Surrogate-model predictions

compound, method, remark, work of separation [J/m²]
tetragonal KN3 (112) on hexagonal BeO (10-10), ML-predicted r2SCAN+rVV10, -, 0.67
cubic TiW (100) [bcc (100)] on hexagonal Re (10-10), ML-predicted r2SCAN+rVV10, -, 4.99
cubic Mo3Ga (110) on monoclinic ZrS3 (001), ML-predicted r2SCAN+rVV10, this method failed a lab check: work of separation, 2.28
cubic Mo3Ga (111) on monoclinic NbAs2 (10-1), ML-predicted r2SCAN+rVV10, -, 3.04
rhombohedral SbI3 (01-12) on orthorhombic Na2S5 (011), ML-predicted r2SCAN+rVV10, -, 0.34
oP10-CrB4 (100) on hexagonal WSe2 (0001), ML-predicted r2SCAN+rVV10, this method failed a lab check: work of separation, 1.5
I4/mcm Zr2Si(101) on Cmcm TiSi2(001), ML-predicted r2SCAN+rVV10, -, 3.03
rock-salt TbN (100) on trigonal CaMg2N2 (10-11), ML-predicted r2SCAN+rVV10, -, 1.47
cubic YZn (110) on rhombohedral PdCoO2 (01-12), ML-predicted r2SCAN+rVV10, -, 3.23
hexagonal TaB2 (10-12) on cubic ScSb (100), ML-predicted r2SCAN+rVV10, -, 2.08
rhombohedral RbErS2 (0001) on trigonal BaMg2Sb2 (0001), ML-predicted r2SCAN+rVV10, -, 0.21
P63/mcm Ti5Si3(0001) on P63/mmc BN(0001), ML-predicted r2SCAN+rVV10, this method failed a lab check: work of separation, 0.78
hexagonal ZrNi3 (10-10) on bcc V (100), ML-predicted r2SCAN+rVV10, -, 4.59
α-Ti3AlC2 (0001) on cubic YMg (111), ML-predicted r2SCAN+rVV10, -, 2.84
Pm-3m LaPb3(100) on Pnma NiGe(001), ML-predicted r2SCAN+rVV10, -, 1.95
fcc Al (100) on tetragonal TmOI (001), ML-predicted r2SCAN+rVV10, this method failed a lab check: work of separation, 0.3
orthorhombic OsP2 (001) on tetragonal PtS (110), ML-predicted r2SCAN+rVV10, -, 2.67
P-3m1 Ta2C(0001) on P-421c Pd4Se(100), ML-predicted r2SCAN+rVV10, -, 5.23
fcc Ag (100) on hexagonal LaZn5 (10-10), ML-predicted r2SCAN+rVV10, -, 2.08
orthorhombic PbCl2 (001) on orthorhombic Mg2SiO4 (100), ML-predicted r2SCAN+rVV10, -, 0.58
P4/mbm V3B2(100) on Ima2 Ba2In2O5(100), ML-predicted r2SCAN+rVV10, this method failed a lab check: work of separation, 5.07
tetragonal CuAl2 (110) on CsCl-type ThTe (111), ML-predicted r2SCAN+rVV10, -, 2.31
cubic V3Ge (100) on cubic BaSnO3 (100), ML-predicted r2SCAN+rVV10, this method failed a lab check: work of separation, 2.76
P-3m1 Sm2O2S(0001) on P21 Te2O5(001), ML-predicted r2SCAN+rVV10, -, 1
hexagonal Re (10-10) on orthorhombic BiF3 (100), ML-predicted r2SCAN+rVV10, this method failed a lab check: work of separation, 1.48
cubic MgAl2O4 (100) on fluorite CaF2 (110), ML-predicted r2SCAN+rVV10, -, 1.54
Pm-3m RuAl(100) on Fd-3m Ti2C(100), ML-predicted r2SCAN+rVV10, -, 6.75
P4/mcc TaTe4(100) on Fd-3m LiGa(100), ML-predicted r2SCAN+rVV10, -, 1.03
cubic PmPo (100) on tetragonal CoSn2 (110), ML-predicted r2SCAN+rVV10, -, 1.3
P63/mmc Cr2AlC(0001) on Ama2 Sr2SnS4(100), ML-predicted r2SCAN+rVV10, this method failed a lab check: work of separation, 1.9
Be(0001) on IrO2(100) (rutile structure), ML-predicted r2SCAN+rVV10, "this method has passed no lab check, and failed one on pairs that react", 5.23
cubic AlP (110) on cubic ScNiSb (110), ML-predicted r2SCAN+rVV10, -, 1.49